Hf6NbPd2Zn5Zr in P4/mmm, No. 123
functional: ML-r2SCAN meta-GGA
v_F,rms: 3.2 ×10⁵ m/s

O6RuScY in P-31c, No. 163
functional: ML-r2SCAN meta-GGA
v_F,rms: 1.2 ×10⁵ m/s

TeV in P-6m2, No. 187
functional: ML-r2SCAN meta-GGA
v_F,rms: 2.6 ×10⁵ m/s

Cu2Ga2Pt in C2/m, No. 12
functional: ML-r2SCAN meta-GGA
v_F,rms: 9 ×10⁵ m/s

ScHf3Zr4S8 in R-3m
functional: ML-r2SCAN meta-GGA
v_F,rms: 6.5 ×10⁵ m/s

YMg2 in P63/mmc
functional: ML-r2SCAN meta-GGA
v_F,rms: 3.2 ×10⁵ m/s

CaIn2Y in P4/mmm, No. 123
functional: ML-r2SCAN meta-GGA
v_F,rms: 6.9 ×10⁵ m/s

Au4MgScSn3Sr in Pca21, No. 29
functional: ML-r2SCAN meta-GGA
v_F,rms: 5.4 ×10⁵ m/s

Co13Pa in P-31m, No. 162
functional: ML-r2SCAN meta-GGA
v_F,rms: 2.2 ×10⁵ m/s

PdRhTa2 in P4/mmm, No. 123
functional: ML-r2SCAN meta-GGA
v_F,rms: 6.0 ×10⁵ m/s

Mg3Ag2Zn4 in R3m
functional: ML-r2SCAN meta-GGA
v_F,rms: 11 ×10⁵ m/s

Au4Rh6Ta3Ti3Y10 in P4/mmm, No. 123
functional: ML-r2SCAN meta-GGA
v_F,rms: 2.6 ×10⁵ m/s